* Al₃Sc(111) on top of WSi₂(101): ML-r2SCAN+rVV10 (remark: this method failed a lab check) work of separation 2.73 J/m²
* NiAl(110) on top of Ca-terminated CaSnO₃(010): ML-r2SCAN+rVV10 (remark: this method failed a lab check) work of separation 1.15 J/m²
* Ta(110) on top of ReB₂(10−10): ML-r2SCAN+rVV10 (remark: this method failed a lab check) work of separation 5.76 J/m²
* Os(0001) on top of Si-terminated V₃Si(111): ML-r2SCAN+rVV10 (remark: this method failed a lab check) work of separation 4.80 J/m²
* CuZn(110) on top of B-terminated TaB₂(0001): ML-r2SCAN+rVV10 (remark: this method failed a lab check) work of separation 2.76 J/m²
* Al(111) on ZrO2(100) (polar orthorhombic hafnia structure): ML-r2SCAN+rVV10 (remark: this method failed a lab check) work of separation 1.35 J/m²
* Ru(0001) on WSi2(110) (molybdenum disilicide structure): ML-r2SCAN+rVV10 (remark: this method failed a lab check) work of separation 5.19 J/m²
* TiAl(101) on top of Nb₂O₅(111): ML-r2SCAN+rVV10 (remark: this method failed a lab check) work of separation 2.19 J/m²
* Pd(111) on Ta-ended Ta2B(001) (CuAl2 structure): ML-r2SCAN+rVV10 (remark: this method failed a lab check) work of separation 5.52 J/m²
* Ca(111) on top of Al₂SiO₅(001): ML-r2SCAN+rVV10 (remark: this method failed a lab check) work of separation 1.67 J/m²
* TiN(001) on top of Pt-terminated PtCoO₂(0001): ML-r2SCAN+rVV10 (remark: this method failed a lab check) work of separation 4.05 J/m²
* Tl(0001) on top of β-gallia-structured Ga₂O₃(100): ML-r2SCAN+rVV10 (remark: this method failed a lab check) work of separation 0.49 J/m²